crystal; symmetry; system; method; remark; result
Re3Ni gate on a-HfO2, with 2 interfacial O atoms per nm²; -; -; ML-r2SCAN; a learned potential made the glass; W_sep (unrelaxed) 2.52 J m⁻²
Sr3BN3; P4/mmm; Sr self-interstitial (Sr_i), at the defect's most favorable μ limit; ML-r²SCAN with HSE06 band edges; further charges may be stable; formation energy ΔEf with the Fermi level at the center of the bandgap 3.48 eV
P63/mmc Tc(10-10) on P63/mmc Cr2AlC(10-10); -; -; ML-r²SCAN+rVV10; this method failed a lab check; work of interfacial separation 3.45 J m⁻²
Rb6IBr5; C2/m; -; ML-r²SCAN+rVV10; -; hole effective mass mp* 4.5 m_0
LaAlN2; Pmma; -; ML-r2SCAN; -; heat of formation -1.45 eV per atom
platinum (Pt); P63/mmc; Pd in dilute solid solution; ML-r2SCAN; -; solution energy referenced to the solute's elemental chemical potential -0.18 eV
Sc6Ni5Ge; Immm; -; ML-r2SCAN; -; plasma energy 4.32 eV
Sc2SnO5; Pca21; -; ML-r2SCAN; -; static dielectric constant 15.2
LuAuGe; P-62m; neutral Ge monovacancy (V_Ge), Ge-rich growth conditions; ML-PBEsol; -; E_form 1.51 eV
La2CuP2; P63/mmc; -; ML-r2SCAN; -; heat of formation -1.40 eV per atom
indium(III) phosphide (InP); F-43m; substitutional Mg impurity at the In site (Mg_In); ML-HSE06; further charges may be stable; ε(-/0) − Ev 0.04 eV
Ir2ReMo; Fm-3m; -; ML-r2SCAN; -; heat of formation -0.17 eV per atom
La2Ir3RhSb4; P-4m2; -; ML-r2SCAN; -; shear modulus 40.3 GPa
H2CN2; P1; C vacancy; ML-DD-RSH-CAM; further charges may be stable; ε(0/+) − Ev 2.41 eV
Zr2InSn2IrSe9; P-42m; -; ML-r²SCAN+rVV10; -; heat of formation -0.83 eV per atom
SrCu2Si2; I4/mmm; interchange of one Cu atom and one Si atom, charge: 0; ML-r2SCAN; -; energy required to interchange two atoms on nearby lattice sites 0.93 eV